{"compound": "NaMnInBr4", "space_group": "P21/m", "method": "ML-r2SCAN+U+rVV10", "density [g/cm³]": 3.94}
{"compound": "Na10Sr2GeSb2O11", "space_group": "P-1", "method": "ML-r2SCAN", "density [g/cm³]": 3.71}
{"compound": "RbTaO3", "space_group": "R-3", "method": "ML-r2SCAN", "density [g/cm³]": 6.26}
{"compound": "H21C24N6ClO9", "space_group": "P2/m", "method": "ML-r2SCAN+rVV10", "density [g/cm³]": 1.63}
{"compound": "Mn2Cu5In", "space_group": "Fmmm", "method": "ML-r2SCAN", "density [g/cm³]": 8.40}
{"compound": "La5AsS6", "space_group": "P1", "method": "ML-r2SCANh", "density [g/cm³]": 4.97}
{"compound": "BaU4Cr2BO15", "space_group": "I4/mmm", "method": "ML-r2SCAN+U", "density [g/cm³]": 8.23}
{"compound": "Ti5SiSb3", "space_group": "Cmcm", "method": "ML-r2SCAN", "density [g/cm³]": 6.33}